Machine-learning estimates, not calculations

compound, symmetry, case, method, result
4H-SiC, "P6_3mc, #186", N-Fe pair (N_Si–Fe_i), ML-predicted HSE06, "binding energy of the complex (neutral defects, positive if bound) 1.79 eV"
m-HfO2, -, Li-Mn pair (Li_i–Mn_i), surrogate HSE06, "binding energy of the complex ((Li_i–Mn_i)^••• formed from Li_i^• + Mn_i^••, positive if bound) -0.29 eV"